Values estimated by a neural network for materials that may not exist

Calculations on Zn3TiO5 (P3) with ML-r²SCAN+U yield a net magnetization of 0.000 Bohr magnetons per atom.
With ML-DFT (LDA), we obtain for Ba2Y2Sc2HfRu2In2O8 (I4/mmm) a net magnetization of 0.000 Bohr magnetons per atom.
With ML-r²SCAN+rVV10, we obtain for K4Li14Ba9O18 (C2/m) a net magnetization of 0.000 Bohr magnetons per atom.
Calculations on DyPt2Tc10 (Cmcm) with ML-DFT-r2SCAN (remark: 4f moments left out) yield a net magnetization of 0.000 Bohr magnetons per atom.